These calculated values have been blurred a little, so none is exact

approximate HSE06 gives a single Zr atom replacing Hf and the Sr-on-Hf substitution on neighbouring sites in monoclinic HfO2 (P21/c) (remark: the host may rearrange around Sr_Hf(0)) a fixed-charge binding energy for Sr_Hf(0) + Zr_Hf(0) → Sr_Hf–Zr_Hf(0) of -0.41 eV.
approximate HSE06 gives an empty Ge lattice site directly beside a vacancy on the Si sublattice in zinc-blende SiGe (an ordered alloy) (remark: v_Ge–v_Si(0) can rearrange into a lower defect; v_Ge–v_Si can rearrange into a lower defect; v_Ge(0) can rearrange into a lower defect) a charge-neutral pair binding energy of 1.9 eV.
approximate HSE06 gives a complex of Sb on the Sn site and Sb in place of one Sn atom in rutile SnO2 (P42/mnm) a binding energy with pair and constituents neutral of -0.84 eV.
approximate HSE06 gives C on N's site next to Zn on Ga's site in wurtzite GaN (P63mc) an energy released by the reaction C_N(0) + Zn_Ga(-1) → C_N–Zn_Ga(-1) of 0.64 eV.
approximate HSE06 predicts that Al on In's site next to Zn on In's site in bixbyite In2O3 has a binding energy (positive if they attract) (between neutral defects) of 0.83 eV.
approximate HSE06 gives Hf in place of one Si atom next to O substituting for N in β-Si3N4 (remark: the host may rearrange around O_N(0)) a binding energy (positive if they attract) (between neutral defects) of 0.54 eV.
approximate HSE06 gives a vacancy of C next to a vacancy of Si in 3C-SiC (remark: v_Si can rearrange into a lower defect) a binding energy for E_F pinned at mid-gap of 3.31 eV.
approximate HSE06 predicts that a complex of a vacancy on the O sublattice and Ca substituting for Ga at nearest-neighbour separation in β-Ga2O3 has a binding energy, neutral complex from neutral partners of 2.44 eV.